Estimates, from a fitted model

# ML-estimated lattice constant c [Å]; ML-estimated elastic modulus [GPa]; ML-estimated volume per atom V₀ [Å³ per atom]; ML-estimated ΔH_f [eV atom⁻¹]; ML-estimated Debye temperature [K]
hexagonal Ge3 Mo1 O9 Rb2 (P6₃/m, No. 176) | 9.2 90 15.34 -2.04 375
hexagonal Dy1 Ge2 K3 O7 (P6₃/mcm, No. 193) | 12.4 80 16.52 -2.45 355
tetragonal Bi3 Sn1 (P4₂/mnm, No. 136) | 7.2 36 32.0 -0.03 123
trigonal Ba1 Cr1 O8 S2 (P3̄, No. 147) | 11.8 71 13.31 -2.18 365
P63/m Cu9.542Pd0.442Sn2.9557Si0.0603 | 6.3 120 14.03 -0.09 295
trigonal Ga3 Li9 O29 V8 (P3̄c1, No. 165) | 9.1 90 11.50 -2.40 489
tetragonal Ba1 La2 O5 Pd1 (P4/mbm, No. 127) | 6.1 140 15.44 -2.96 339
tetragonal H5 K3 Mg1 (I4/mcm, No. 140) | 10.8 32 18.30 -0.32 359
trigonal Sb5 Sm4 Zn2 (P3̄m1, No. 164) | 10.1 80 27.9 -0.95 226
rhombohedral Co1 La2 Mn1 S6 (R3̄c, No. 167) | 13.5 80 20.3 -1.61 280
I4/m Sr5Gd8Zn4O21 | 7.8 160 13.89 -3.22 384
hexagonal In6 Sc1 V6 (P6/mmm, No. 191) | 5.0 170 17.87 -0.15 364
tetragonal ordered Cs₀.₅Li₀.₅Sb (P4/nmm, No. 129) | 11.9 24 34.6 -0.49 153
hexagonal Nb2 P1 Zn1 (P6₃/mmc, No. 194) | 10.9 240 15.89 -0.66 410
hexagonal As5 Eu3 Ho1 (P6₃/mcm, No. 193) | 7.5 79 25.6 -1.29 221
hexagonal Ag₂.₆₉Te₀.₃₁ (P6̄2m, No. 189) | 4.08 65 18.73 -0.04 180
hexagonal H1 I1 La1 O1 (P6₃mc, No. 186) | 13.9 51 21.2 -2.34 199
tetragonal Ag2 Fe1 Se4 Sn1 (I4̄2m, No. 121) | 11.6 40 25.7 -0.31 180
tetragonal Ba1 Ir2 Sn2 (P4/nmm, No. 129) | 11.5 100 22.9 -0.52 203
tetragonal Br4 Fe1 Rb2 (I4/mmm, No. 139) | 13.7 19 33.7 -1.55 147
tetragonal C4 Co1 Hg1 N4 O4 (I4̄, No. 82) | 7.3 24 16.36 -0.34 207
tetragonal Ba4 In2 S2 Se5 (P4/mbm, No. 127) | 11.6 52 29.7 -1.78 197
tetragonal Ga5 Pt1 Zr1 (P4/mmm, No. 123) | 9.1 120 17.13 -0.58 274
P4/nmm Cs0.6Rb0.4MnAs | 9.4 40 28.1 -0.57 190